# Surrogate-model predictions (not first-principles results)

Formula, Space group, System, Theory, Remark, Result
"LaScxY1−xO3 (x = 0.5)/BaxPb1−xTiO3 (x = 0.5) heterojunction, strained to YLuO3 (001)", -, -, an ML model of a dielectric-dependent hybrid + spin-orbit coupling, this method failed a lab check, conduction band step from LaSc0.5Y0.5O3 to Ba0.5Pb0.5TiO3 -3.22 eV
molybdenum containing dissolved potassium at 900 kelvin, -, -, ML-r2SCAN, -, free energy of grain boundary segregation -2.24 eV
hexagonal Ca2Sc3Ge3, P63/mcm, -, ML-r2SCAN, -, shear modulus 50 GPa
orthorhombic Mn(SCN)F, Pnma, "(001) slab, from the bulk band edges", ML-r2SCAN+rVV10, -, ionization energy 5.91 eV
triclinic Na6Mg5Tl4I12Cl8, P-1, -, ML-r2SCAN+rVV10, -, hole eff. mass 1.92 mₑ
TaAl3 on SiGe(110), -, -, ML-r2SCAN with HSE06 band edges, this method failed a lab check, electron barrier height 0.61 eV
Sr2CaN2, Ibam, "Na on Ca's site, in the growth that favours it most", ML-r2SCAN+rVV10 with HSE06 band edges, further charges may be stable, E_form (EF at midgap) 0.64 eV
Co3Hf gate on a-HfO2, -, -, ML-r2SCAN, a learned potential made the glass; this method failed a lab check, metal gate effective work function 3.89 eV
KRbReH9, Pnma, -, ML-r2SCAN, without LO-TO splitting, highest-frequency Γ mode without LO–TO splitting 2106 cm^-1
tetragonal Al3Si2GeP10, P4122, -, ML-r2SCAN+rVV10, -, estimated electronic band gap 0.00 eV
a-Ga21S9Se70, -, -, ML-r2SCAN+D3, a learned potential made the glass, ΔE_form -0.24 eV per atom
CaZn15V16O48, P-1, -, ML-r2SCAN+U and HSE06, -, static k value 32.7
cubic Sr2MgSO6, Fm-3m, (110) slab, ML-r2SCAN, -, ionization energy 5.85 eV
monoclinic Mg2ScAgSe4, Pm, -, ML-HSE06, -, estimated electronic band gap 1.78 eV
HfP, P63/mmc, (10-10) surface, ML-RPBE, -, energy of hydrogen adsorption with the revised Perdew–Burke–Ernzerhof (RPBE) functional -0.67 eV
rhombohedral CrMn4Rh10Ga5, R-3m, -, ML-r2SCAN, -, shear modulus 93 GPa
Y6IrC5S, Pm, -, ML-r2SCAN, -, plasma frequency ωp 1.99 eV
cubic Na6CdCl8, Fm-3m, Pd on the Cd site, ML-HSE06, further charges may be stable, charge-state transition level (0/-) referenced to the VBM 4.15 eV
monoclinic Ca4Co2NiC5, C2/m, (31-1) slab, ML-r2SCAN, -, DFT-r2SCAN adsorption energy of atomic fluorine -2.59 eV
PbCO3, Pnma, H on O's site, ML-HSE06, further charges may be stable, charge-state transition level (+/0) referenced to the VBM 3.20 eV
"Ru3W gate on a-ZrO2, with 2 interfacial O atoms per nm²", -, -, ML-r2SCAN, a learned potential made the glass; this method failed a lab check, metal gate effective work function 4.44 eV
amorphous Ga8As11S81, -, -, ML-HSE06, a learned potential made the glass, estimated energy gap excluding band tails 2.56 eV
a-Ge13Nb32S55, -, -, ML-r2SCAN with HSE06's shift, a learned potential made the glass; this method failed a lab check, estimated E_Tauc 1.99 eV
1L-PtSe2 in contact with ruthenium(10-10), -, -, ML-r2SCAN+rVV10, -, unrelaxed work of separation W_sep 2.58 J/m²
LiMg2Cr, Fm-3m, (110) surface, ML-r2SCAN, -, electron work function 3.67 eV
a-Zn0.75Ca0.15Ge0.1O1.1, -, -, ML-r2SCAN, a learned potential made the glass, static relative permittivity 12.1
orthorhombic SrSn(010) contact on Ge2SnN4(100) (Aea2), -, -, ML-r2SCAN+rVV10 with HSE06 band edges, this method failed a lab check, electron barrier height 0.99 eV
tetragonal Ti2MoZn, P4/mmm, (111) slab, ML-r2SCAN, -, electron work function 4.34 eV
a-Ge19Se61Si20, -, -, ML-r2SCAN with HSE06's shift, a learned potential made the glass; this method failed a lab check, estimated E_Tauc 1.78 eV
orthorhombic Si4PbSe2S, Immm, -, "ML-r2SCAN+rVV10, quasi-harmonic to first order", -, direction-averaged linear expansion coefficient αL(300 K) computed with the r2SCAN functional 11.7 ppm/°C
monoclinic Hg2InSb5, Cm, -, ML-r2SCAN, -, estimated electronic band gap 0.00 eV
orthorhombic TaVSnTe7, Pmmm, -, ML-r2SCAN+rVV10, -, plasma frequency ωp 2.26 eV